Learned estimates of DFT results

Crystal; Space group; Theory; Remark; Predicted band gap [eV]
RbHg2MnBr8; P-1; ML-HSE06; -; 1.3
AgCuF3; P21/c, no. 14; ML-HSE06; -; 3.5
AlCuP2Sb2Sn2; Pc, no. 7; ML-DD-RSH-CAM with spin-orbit coupling; -; 0.5
CuGeO4Zn; P4122, no. 91; ML-HSE06; -; 3.5
NaMo3O2N2; P21/m; ML-HSE06; -; 0.0
Cd3Mg2S4Se; I-4m2, no. 119; ML-GW (G0W0@r2SCAN); -; 3.1
NaNiO4P; Cc, no. 9; ML-HSE06; -; 5.0
Cu3O4Si; Cccm, no. 66; ML-GW (G0W0@r2SCAN); -; 1.5
Br6IrK2Rb; R-3, no. 148; ML-HSE06; -; 3.2
MoBi2O6; Aea2; ML-HSE06; -; 3.1
F2H12N2O15; P-1, no. 2; ML-HSE06; -; 5.3
Rb3GdF6; C2/m; ML-HSE06; -; 7.7
AlTiGeO4(PO4); P31; ML-HSE06; -; 5.7
La5SSe4; I4/mmm, no. 139; ML-HSE06; -; 0.0
Be15O16Zn; Cm, no. 8; ML-HSE06; -; 7.7
Ga3S10Tl3Tm3; Fddd, no. 70; ML-HSE06; 4f levels left out; 0.0
Ba2S6Th; P42/nmc, no. 137; ML-HSE06; -; 2.3
K3O4Sb; I-42m, no. 121; ML-DD-RSH-CAM with spin-orbit coupling; -; 6.9
Co9CsK2P6Rb6; R-3m, no. 166; ML-HSE06; -; 1.2
GeSeTe; P21/c, no. 14; ML-DD-r2SCANH with spin-orbit coupling; -; 1.5
Li3Ti6Ag17S3; Pbcm; ML-HSE06; -; 0.0
BeCs2S4Si; C2, no. 5; ML-HSE06; -; 4.4
LaRb3S6Y2; C2/m, no. 12; ML-HSE06; -; 3.4
Ag2F12NiSc; Pna21, no. 33; ML-HSE06; -; 2.0